tantalum dioxide (TaO₂) [Pbcn], (0 1 0) face | ML-r2SCAN meta-GGA | surface energy σ: 1.4 J m⁻²
SrCa₇GeAs₇P₈ [P2₁/c] | ML-r2SCAN meta-GGA | E_f: -0.9 eV atom⁻¹
Ag(110)/PbSe(100) Schottky contact | ML-r2SCAN+rVV10 with HSE06 band edges (remark: this method failed a lab check) | φBn: -0.3 eV
MgS/In₀.₀₆₂₅Al₀.₅Ga₀.₄₃₇₅As₀.₃₇₅Sb₀.₆₂₅, strained to InP (001) | ML-HSE06 with spin–orbit coupling (remark: this method failed a lab check) | conduction band offset ΔEc (positive if lower in MgS): -0.1 eV
LiNiSn [P63/mmc], (10-10) surface | ML-DFT (PBEsol) | surface energy σ: 0.9 J m⁻²
largely disordered Lu gate electrode on amorphous HfO₂ | ML-r2SCAN meta-GGA (remark: a learned potential made the glass; this method failed a lab check) | effective metal work function: 3.4 eV
CuAu(101) on PtCoO2(01−12) (delafossite structure) | ML-r2SCAN+rVV10 (remark: this method failed a lab check) | interface separation energy: 1.9 J m⁻²
amorphous Si₂₂.₄Te₈.₁Bi₃.₄O₆₆.₁ | ML-r2SCAN+rVV10 (remark: a learned potential made the glass) | Young's modulus: 55 GPa
monolayer MoSSe (S side down) on CoSi2(111) | ML-r2SCAN+rVV10 | unrelaxed W_sep: 0.4 J m⁻²
CaCuCrTaO₆ [Pc] | ML-r2SCAN+U | shear elastic modulus: 94 GPa
Hf2PbN [Cmcm], (001) surface | ML-r2SCAN meta-GGA | surface energy σ: 1.0 J m⁻²
amorphous Al₁₉La₉W₆.₈B₁.₁O₆₄.₁ | ML-r2SCAN meta-GGA (remark: a learned potential made the glass) | DC dielectric constant: 13
NaTaTe₃/BaSn₀.₂₅Ti₀.₇₅O₃, strained to Ba₀.₅Ca₀.₅Hf₀.₇₅Ge₀.₂₅O₃ (001) | an ML model of a dielectric-dependent hybrid with spin–orbit coupling (remark: this method failed a lab check) | conduction band offset ΔEc (positive if lower in NaTaTe₃): -0.1 eV
PtTe/α-Ga₂O₃(0001) | ML-r2SCAN with HSE06 band edges (remark: this method failed a lab check) | φBn: 2.3 eV
Mo₂C(101) deposited on YF₃(101) | ML-r2SCAN+rVV10 (remark: this method failed a lab check) | work of separation per unit area: 1.0 J m⁻²
ZrSi₂(010)/Sr₂GeSe₄(010) Schottky contact | ML-r2SCAN+rVV10 with HSE06 band edges (remark: this method failed a lab check) | φBn: 0.5 eV